Surrogate-model predictions

When the Y–Mn complex (Y_Al–Mn_Al) in wurtzite aluminum nitride [P6₃mc] is calculated with ML-predicted HSE06, the binding energy E_b ((Mn_Al–Y_Al)[−] formed from Mn_Al[−] + Y_Al[0], energy released on pairing) is 0.06 eV.
When the Zn–Li complex (Zn_Si–Li_Si) in β-silicon nitride [P6₃/m] is calculated with ML-predicted HSE06 (remark: shallow levels aren't counted), the (−/2−) level relative to the valence band maximum is 1.52 eV.
We ran ML-estimated HSE06 on F on O's site next to interstitial K in α-quartz SiO2 [P3221] and found that its binding energy E_b ((F_O–Kᵢ)[2−] formed from F_O[−] + Kᵢ[−], energy released on pairing) is 0 eV.
We ran estimated HSE06 on the O–As complex (Oᵢ–As_Hf) in hafnia [Pca2₁] and found that its binding energy E_b (n-type limit, E_F = E_c, energy released on pairing) is -0.06 eV.